Rough figures, taken from calculations and perturbed at random.

Evaluating the migration barrier for 3D percolation for migration of the sulfur interstitial in anatase TiO₂ (I4₁/amd, doubly positive) with approximate r2SCAN gives about 1.3 eV.
Result for Pna21 CdP2(100) on P-43m Cu3VS4(100), approximate r2SCAN+rVV10 with HSE06 band edges level, VBO (CdP₂ relative to Cu₃VS₄): 0.41 eV.
Approximate r2SCAN | interstitial H next to interstitial H in cubic Sc2O3 (Ia-3) | trap level E_t − E_v (2−/0) | 3.29 eV
Result for the β-Al₀.₅In₀.₂₅Ga₁.₂₅O₃–β-In₀.₂₅Ga₁.₇₅O₃ heterointerface on β-Ga₂O₃(001) (remark: this method failed a lab check: barrier for holes), approximate dielectric-dependent hybrid with spin–orbit coupling level, VBO (β-Al₀.₅In₀.₂₅Ga₁.₂₅O₃ relative to β-In₀.₂₅Ga₁.₇₅O₃): 0.05 eV.
Q: What is the approximate HSE06 association energy for n-type limit, E_F = E_c (energy cost of separating the pair) for C on B's site next to interstitial H in h-BN (P63/mmc)? A: 0.70 eV.
Approximate HSE06 puts the migration barrier for 3D percolation for the fluorine–vacancy pair moving on the oxygen sublattice in α-quartz SiO₂ (P3₂21, singly positive) (remark: r2SCAN's barrier changed by +0.31 eV from the smaller supercell to the larger, so it may not be converged in the cell's size; The r2SCAN search in 72 sites also met a path whose top is at only about 4.1 eV; At the highest saddle the closed shell isn't the lowest electronic state) at 5.18 eV.
Property: change in electron Schottky barrier height; system: As_Ge at the a-Ti₀.₅₀Ge₀.₅₀/Ge contact (plane 3, site 1, 4 Ge neighbours, sample 2); approximate r2SCAN (VASP, relaxed) value: about -0.43 eV.
The approximate HSE06 functional places the dopant energy in bulk Si relative to bulk Si₀.₇₅Ge₀.₂₅ for substitutional Te on Ge or Si sites at the Si/Si₀.₇₅Ge₀.₂₅(001) heterointerface (2D concentration of 1.66×10¹⁴ atoms per cm²) (remark: the alloy is an ordered stand-in) at 0.0 eV.
Our approximate HSE06 estimate of the energy barrier for migration within the (0 0 1) plane for migration of the manganese interstitial in ordered zinc-blende InGaAs₂ (P4̄m2, doubly positive, unpaired electrons: 5) is 0.98 eV.
